- GeTeO$_3$ [R$\bar{3}$, rhombohedral], O vacancy diffusion, ion charge: -2, path: the easiest: ML-r2SCAN+U on a learned potential's paths migration barrier 0.75 eV
- Ti$_3$PtO$_8$ [P4/mmm, tetragonal], O vacancy diffusion, path: the easiest: ML-r2SCAN on a learned potential's paths migration barrier 1.09 eV
- Au$_2$B [Pnnm, orthorhombic], Au vacancy diffusion, path: the easiest: ML-r2SCAN on a learned potential's paths migration barrier 0.51 eV
- Au$_4$Mo$_5$ [Pbam, orthorhombic], diffusion of interstitial Au, path: the easiest: ML-r2SCAN on a learned potential's paths migration barrier 0.29 eV
- Ti$_3$Co$_2$BeO [Fd$\bar{3}$m, cubic], O vacancy diffusion, path: the easiest: ML-r2SCAN on a learned potential's paths migration barrier 3.37 eV
- MgAl2O4 [Fd-3m], Mg migration by the vacancy mechanism, charge: 2, path: the easiest: ML-r2SCAN on a learned potential's paths migration barrier 0.69 eV
- ZnCdTe$_2$ [R3m, rhombohedral], Zn vacancy diffusion, ion charge: 2, path: the easiest: ML-r2SCAN+rVV10 on a learned potential's paths migration barrier 1.18 eV
- MoLuO$_2$ [R$\bar{3}$m, rhombohedral], diffusion of interstitial Mo, ion charge: 1, path: the easiest: ML-HSE06 on a learned potential's paths migration barrier 0.95 eV
- VBiO4 [I41/a], V migration by the vacancy mechanism, charge: 2, path: the easiest: ML-HSE06 on a learned potential's paths migration barrier 2.35 eV
- Ba5Ta4O15 [P-3m1], Ba migration by the vacancy mechanism, charge: 2, path: the easiest: ML-r2SCAN on a learned potential's paths migration barrier 1.13 eV
- Ba$_2$Bi$_2$O$_5$ [P2$_1$/c, monoclinic], Ba vacancy diffusion, ion charge: 2, path: the easiest: ML-HSE06 on a learned potential's paths migration barrier 1.02 eV
- GaAl$_8$N$_9$ [P3m1, trigonal], N vacancy diffusion, ion charge: 2, path: the easiest: ML-HSE06 on a learned potential's paths migration barrier 3.11 eV
- TlTi$_4$S$_8$ [P$\bar{3}$1m, trigonal], S vacancy diffusion, path: the easiest: ML-r2SCAN+rVV10 on a learned potential's paths migration barrier 1.18 eV
- gadolinium hafnate [Fd$\bar{3}$m, cubic], Gd vacancy diffusion, ion charge: 3, path: the easiest: ML-HSE06 on a learned potential's paths migration barrier 2.76 eV
- Sr$_4$DyRuAuO$_9$ [P2/m, monoclinic], O vacancy diffusion, ion charge: -2, path: the easiest: ML-r2SCAN on a learned potential's paths migration barrier 1.09 eV
- Ca$_2$MgTe$_3$ [Pnma, orthorhombic], Mg vacancy diffusion, ion charge: 2, path: the easiest: ML-HSE06 on a learned potential's paths migration barrier 1.11 eV
- SrZn$_3$Ti$_4$O$_{12}$ [Im$\bar{3}$, cubic], diffusion of interstitial O, ion charge: -2, path: the easiest: ML-HSE06 on a learned potential's paths migration barrier 0.88 eV
- AuScS$_2$ [P2/c, monoclinic], Sc vacancy diffusion, ion charge: 2, path: the easiest: ML-r2SCAN on a learned potential's paths migration barrier 1.34 eV
- Fe2C [I4/mcm], Fe migration by the vacancy mechanism, path: the easiest: ML-r2SCAN on a learned potential's paths migration barrier 1.43 eV
- ZnSiO3 [R-3], Zn migration by the vacancy mechanism, charge: 2, path: the easiest: ML-HSE06 on a learned potential's paths migration barrier 0.49 eV
- Zn$_3$CdSn$_6$Hg$_2$P$_{12}$ [I$\bar{4}$2m, tetragonal], diffusion of interstitial Zn, ion charge: 3, path: the easiest: ML-HSE06 on a learned potential's paths migration barrier 0.71 eV
- Sr$_2$CaSe$_3$ [Pnma, orthorhombic], Ca vacancy diffusion, ion charge: 2, path: the easiest: ML-HSE06 on a learned potential's paths migration barrier 1.78 eV
- Rb$_2$Ba$_4$Ti$_2$O$_9$ [I4/m, tetragonal], diffusion of interstitial Ti, ion charge: 2, path: the easiest: ML-HSE06 on a learned potential's paths migration barrier 1.36 eV
- In$_2$CrZr$_2$S$_6$ [C2/m, monoclinic], S vacancy diffusion, ion charge: -2, path: the easiest: ML-r2SCAN+rVV10 on a learned potential's paths migration barrier 1.05 eV